Estimates, from a fitted model

# ML-estimated out-of-plane lattice constant [Å]
La1 N2 Rh1 [P41, no. 76], 9.48
Al1 Ba1 Ho1 O5 Zn1 [P4mm, no. 99], 8.90
Ag5 Ca1 [P6/mmm, no. 191], 4.239
CaW0.65Mo0.35O4 [I41/a, no. 88], 12.39
Cl3 Li1 Pb1 [R-3, no. 148], 17.67
Sr5Ga5Sn [P-6m2], 9.58
SrRhO3 [P63/mmc], 9.66
Ge2 Pd1 Pr1 [P4/nmm, no. 129], 8.13
Ge2 Ho1 Rh3 [P6/mmm, no. 191], 4.160
Cd1 Nb2 O6 [P-31m, no. 162], 6.88
Au1 Fe3 Nb2 [P63/mmc, no. 194], 8.12
Ge1 Hf1 Lu1 [P4/nmm, no. 129], 7.92
Na11Fe3B12O28 [P4/mbm], 8.13
Al2 Au2 Sm1 [P4/nmm, no. 129], 8.85
CsGa3H6S2O14 [R-3m], 17.29
Ni0.02Fe0.98Se [P4/nmm, no. 129], 5.99
Nd10 Te19 [P42/n, no. 86], 8.62
Mn0.87Fe0.0677Ru0.029Ga0.3333 [P63/mmc, no. 194], 5.84
Cr6 Ge6 Zr1 [P6/mmm, no. 191], 8.14
Ba1 H2 Mn1 O8 V2 [P-3m1, no. 164], 9.50
Ca0.75Sr0.25Co1.91N2 [I4/mmm, no. 139], 10.72
GdSiSn [P63/mmc], 10.08
Al2 Lu1 Rh5 [I4/mmm, no. 139], 11.47
Mn2 Nd2 O3 Se2 [I4/mmm, no. 139], 17.63
Ba2 Br2 O3 Si1 [I4, no. 79], 9.45
Eu1 In1 Li5 [R-3m, no. 166], 16.32
magnesium hexafluorostannate [R-3, no. 148], 14.21
F1 H4 N1 O6 P4 [P6/mmm, no. 191], 9.05
Li2 O6 Se1 Zn2 [P63/mcm, no. 193], 10.78
Cs2CrBr5O15 [P3221], 8.82
As4 In1 K3 Sr3 [P63mc, no. 186], 8.58
Ga1 P2 [I4/mmm, no. 139], 10.00